To the reader: each result here is what a machine-learned model estimates the named functional would give, not a calculation or measurement. Some random noise has been added.

Within the ML-estimated r2SCAN approximation, the bulk-to-interface transfer energy (dopant energy at the best interface site minus that in the semiconductor) for an interstitial chlorine atom at the interface of silicon(001) with an overlayer of tungsten (bcc) (remark: an idealized interface) takes the value about -4.32 eV.
The value we adopt for the ML-estimated r2SCAN interfacial segregation energy of an interstitial sulfur atom placed at the gold (fcc)-on-SiGe(110) interface (remark: an idealized interface) is -2.5 eV.
Density functional theory with ML-estimated r2SCAN puts the energy of segregation (dopant at the optimal interface site minus dopant in the semiconductor) for the nitrogen interstitial at the germanium(111) face beneath a layer of CuGa₂ (remark: an idealized interface) at -1.71 eV.
ML-estimated r2SCAN | the C_i defect placed at the LaCu₂-on-silicon(001) interface (remark: an idealized interface) | interfacial dopant segregation energy | -3.61 eV
This section concerns an interstitial niobium atom located at the silicon(001)/a-Y₀.₈Sr₀.₂O₁.₄ boundary (remark: an idealized interface; a learned potential made the glass), whose segregation energy per atom (most stable interface position minus a position inside the semiconductor) in ML-estimated r2SCAN is about 0.2 eV.
For an interface between a-In₀.₈Nb₀.₂O₁.₇ and silicon(001) containing copper at an interstitial site (remark: an idealized interface; a learned potential made the glass), the ML-estimated r2SCAN segregation energy (negative when the best interface site is more stable than a site inside the semiconductor) is -0.1 eV.
For the segregation energy (energy change on moving the dopant from inside the semiconductor to its most stable interface site) of interstitial ruthenium at the boundary between silicon(111) and a film of Sc₅Si₃ (remark: an idealized interface), ML-estimated r2SCAN yields -2.93 eV.
For reference, the ML-estimated r2SCAN segregation energy (final minus initial energy as the dopant leaves the semiconductor interior for the best interface site) for substitutional bismuth on the Ge site where scandium antimonide meets germanium(001) (remark: an idealized interface) is about -1.3 eV.
ML-estimated r2SCAN puts the segregation energy for interstitial zirconium at the interface that germanium(110) forms with cobalt (hcp) (remark: an idealized interface) at -3.7 eV.
In the case of the Au_i defect where rhodium silicide meets silicon(001) (remark: an idealized interface), the segregation energy (energy change on moving the dopant from inside the semiconductor to its most stable interface site) from ML-estimated r2SCAN is -2.6 eV.
Within the ML-estimated r2SCAN approximation, the segregation energy (dopant energy at the best interface site minus that inside the semiconductor) for one zinc atom in place of a host Ge atom at the interface that germanium(111) forms with tungsten (remark: an idealized interface) takes the value about -0.81 eV.
